At the ML-DFT-HSE06 level, the (10-14) surface of NaGdSe2 [R-3m] (from the bulk band edges) shows an ionization potential (IP) of 5.5 eV.
At the ML-DFT-r2SCAN level, orthorhombic WHf$_{3}$N$_{6}$ [Pcca, orthorhombic] shows a static ε$_{r}$ of 37.
According to ML-DFT-r2SCAN, the (2 1 3) orthorhombic Hf$_{6}$C$_{2}$O surface [Pnnm, orthorhombic] has a work function of 3.3 eV.
At the ML-r2SCAN+rVV10 with HSE06 band edges level, R-3m Ba$_{3}$As$_{2}$O$_{8}$(0001) deposited on I-42m Ag$_{2}$ZnSnS$_{4}$(110), lattice match 2 shows a VBM of Ba$_{3}$As$_{2}$O$_{8}$ relative to Ag$_{2}$ZnSnS$_{4}$ of -1.2 eV.
According to ML-r2SCAN, quasi-harmonic to first order, hexagonal AuNb$_{4}$C$_{2}$Se [P-6m2, hexagonal] has a r²SCAN orientation-averaged coefficient of linear thermal expansion at 300 K of 7 ppm/K.
At the ML-DFT-r2SCAN level, monoclinic MgGa$_{2}$ [C2/m, monoclinic] shows a Drude plasma frequency of 7.8 eV.
At the ML-DFT-r2SCAN level, Gd2SiO4(CO3) [P-1] shows a hole effective mass m$_{h}$* of 6 m0.
According to an ML model of the study of adsorption in HSE06 (starting from r2SCAN+rVV10's structures), the (0 0 1) orthorhombic Sn$_{2}$Ag$_{6}$Sr surface [Imm2, orthorhombic] has an adsorption energy E$_{ads}$ of H at the HSE06 level of 0.0 eV.